# A fitted model's guesses

Within ML-HSE06+SOC, the interface of In0.9375Ga0.0625As0.125P0.875 with Al0.9375Ga0.0625As0.5625Sb0.4375, coherently strained to (001)-oriented InP (remark: this method failed a lab check) is found to have a conduction band offset ΔEc (positive if lower in In0.9375Ga0.0625As0.125P0.875) of 0.7 eV.
Within ML-HSE06+SOC, the interface of InP0.875Sb0.125 with InAs0.5P0.5, coherently strained to (110)-oriented InP (remark: this method failed a lab check) is found to have a conduction band offset ΔEc (positive if lower in InP0.875Sb0.125) of -0.1 eV.
the interface of ZnSe with Al0.5625Ga0.4375As, coherently strained to (001)-oriented GaAs was studied in ML-HSE06+SOC (remark: this method failed a lab check), where its conduction band offset ΔEc (positive if lower in ZnSe) equals 0.3 eV.
the interface of In0.5Ga0.5P with Al0.75Ga0.25As0.9375P0.0625, coherently strained to (001)-oriented In0.25Ga0.75As was studied in ML-HSE06+SOC (remark: this method failed a lab check), where its conduction band offset ΔEc (positive if lower in In0.5Ga0.5P) equals 0.1 eV.
the interface of In0.5625Ga0.4375As with In0.9375Ga0.0625As0.5P0.5, coherently strained to (110)-oriented InP was studied in ML-HSE06+SOC (remark: this method failed a lab check), where its conduction band offset ΔEc (positive if lower in In0.5625Ga0.4375As) equals 0.1 eV.
Within ML-HSE06+SOC, the interface of Si0.25Ge0.75 with Si0.3125Ge0.6875, coherently strained to (001)-oriented Si (remark: this method failed a lab check) is found to have a conduction band offset ΔEc (positive if lower in Si0.25Ge0.75) of 0.0 eV.
the interface of CdS0.75Te0.25 with GaAs0.8125P0.1875, coherently strained to (110)-oriented GaP0.25Sb0.75 was studied in ML-HSE06+SOC (remark: this method failed a lab check), where its conduction band offset ΔEc (positive if lower in CdS0.75Te0.25) equals -0.1 eV.
In0.3125Ga0.6875As/InP0.8125Sb0.1875 on InP(001) was studied in ML-HSE06+SOC (remark: this method failed a lab check), where its conduction band offset ΔEc (positive if lower in In0.3125Ga0.6875As) equals 0.2 eV.
Within ML-HSE06+SOC, In0.5625Ga0.4375P/ZnSe on AlAs0.125P0.875(001) (remark: this method failed a lab check) is found to have a conduction band offset ΔEc (positive if lower in In0.5625Ga0.4375P) of 0.0 eV.
the interface of Zn0.1875Cd0.8125Se with Hg0.125Mg0.875Te, coherently strained to (001)-oriented Zn0.125Cd0.875Se was studied in ML-HSE06+SOC (remark: this method failed a lab check), where its conduction band offset ΔEc (positive if lower in Zn0.1875Cd0.8125Se) equals 1.3 eV.
GaAs0.0625Sb0.9375/In0.25Al0.75As0.5Sb0.5 on InP(001) was studied in ML-HSE06+SOC (remark: this method failed a lab check), where its conduction band offset ΔEc (positive if lower in GaAs0.0625Sb0.9375) equals 0.1 eV.
Within ML-HSE06+SOC, the interface of Zn0.0625Cd0.9375Te with Zn0.1875Cd0.6875Mg0.125Te, coherently strained to (001)-oriented ZnTe (remark: this method failed a lab check) is found to have a conduction band offset ΔEc (positive if lower in Zn0.0625Cd0.9375Te) of 0.2 eV.
the interface of Si0.0625Ge0.9375 with Si0.84375Ge0.15625, coherently strained to (001)-oriented Ge was studied in ML-HSE06+SOC (remark: this method failed a lab check), where its conduction band offset ΔEc (positive if lower in Si0.0625Ge0.9375) equals -0.7 eV.
Within ML-HSE06+SOC, the interface of CdS0.5625Te0.4375 with InAs0.9375Sb0.0625, coherently strained to (001)-oriented GaSb (remark: this method failed a lab check) is found to have a conduction band offset ΔEc (positive if lower in CdS0.5625Te0.4375) of -0.6 eV.
Within ML-HSE06+SOC, the interface of GaP with In0.3125Ga0.6875As0.5P0.5, coherently strained to (001)-oriented In0.0625Ga0.9375P (remark: this method failed a lab check) is found to have a conduction band offset ΔEc (positive if lower in GaP) of -0.1 eV.
the interface of Si0.1875Ge0.8125 with GaAs, coherently strained to (001)-oriented Si0.75Ge0.25 was studied in ML-HSE06+SOC (remark: this method failed a lab check), where its conduction band offset ΔEc (positive if lower in Si0.1875Ge0.8125) equals 0.0 eV.